Machine-learning estimates, not calculations

monoclinic HfO2, first-neighbour pair formed by one Sr atom in place of a host Hf atom and one Mo atom in place of a host Hf atom
functional: ML-HSE06
E_B (neutral): 4.6 eV

wurtzite GaN in P63mc, Nb_Ga-Si_Ga pair
functional: ML-predicted HSE06
binding energy, neutral complex from neutral partners: 0.13 eV

α-Al2O3, B_Al substitution next to a Cu interstitial
functional: estimated HSE06
neutral-state association energy: 2.5 eV

4H-SiC, nearest-neighbour configuration of an extra Cl atom between lattice sites and interstitial C
functional: ML-HSE06
charge-conserving binding energy for C_i(-1) + Cl_i(+1) → C_i–Cl_i(0): 2.48 eV